Machine-learned estimates follow: all values approximate what the named method would give, and none is a calculation or measurement. Some random noise has been added.

Estimated HSE06 | a vacancy left by a missing Hf atom paired with Ge at a site normally held by Zr at nearest-neighbour distance in Hf0.5Zr0.5O2 in hafnia's polar orthorhombic form, with Hf and Zr in alternate (001) planes | pair binding energy (neutral charge states, negative if unbound) | about -0.3 eV
Estimated HSE06 puts the defect binding energy (pair and separate parts all uncharged, positive means bound) for a substitutional Be atom adjacent to N at a site normally held by Ge in Ge at 1.5 eV.
Applied to an extra Au atom between lattice sites and one Mn atom in an interstitial position on neighbouring sites in InP, estimated HSE06 gives the binding energy (neutral pair relative to its separate neutral parts, positive if bound) as about 1.7 eV.
As for a defect pair in Si (Fd-3m) with one Re atom in place of a host Si atom next to La occupying one Si site (remark: all defects neutral), the defect-pair binding energy with estimated HSE06 comes out at 2.69 eV.
Modelling B substituting for Si at the interface of SiGe(001) with an overlayer of Sr5Si3 (remark: an idealized interface) with estimated r2SCAN, one finds that the interface segregation energy (lowest-energy interface site minus semiconductor bulk site) is about -0.37 eV.
For the segregation energy (best interface site versus semiconductor bulk, negative values favour pile-up) for the Ni_i defect at the interface of Cu (fcc) on Si(110) (remark: an idealized interface), the estimated r2SCAN value is -1.1 eV.
[estimated r2SCAN] The bulk-to-interface segregation energy for one N atom in an interstitial position at the Ge(111) face beneath a layer of PtGa2 (remark: an idealized interface) is about -0.92 eV.
The value we adopt for the estimated r2SCAN dopant segregation energy (best interface site relative to the semiconductor interior, negative if the interface is preferred) of Nb at an interstitial site where Ir meets Si(110) (remark: an idealized interface) is -2.7 eV.
What does estimated HSE06 give for the interstitial trapping energy of one Ru atom in an interstitial position trapped by a vacancy decorated with four Sn on adjacent substitutional sites in silicon (remark: all defects neutral)? 2.3 eV.
